Values estimated by a neural network for known or invented materials

We ran ML-r²SCAN+rVV10 with HSE06 band edges on a tetragonal Ba2ZnN2(101)/cubic Lu2O3(100) heterostructure and found that its valence offset (film less substrate) is 2.87 eV.
When migration of the Al vacancy in Al8As7P [No. 216] (ion charge: 3, path: the easiest) is calculated with ML-r²SCAN on a learned potential's paths, the migration barrier is 1.98 eV.